Formula, Space group, System, Functional, Result
P42/mnm ZnF2(101) on Fd-3m Ge(111), -, -, ML-r²SCAN+rVV10 with HSE06 band edges, valence offset (film less substrate) -4.72 eV
disilicon carbide (Si₂C), "P4₃2₁2, #96", "(102)-oriented surface, from the bulk band edges", ML-DFT (r2SCAN), ionization energy 5.36 eV
Sc₂Ti₂N₃, "C2/m, #12", -, ML-DFT (r2SCAN), shear modulus 134 GPa
Ti₃PdN, "I4/mcm, #140", -, ML-DFT (r2SCAN), bulk modulus 192 GPa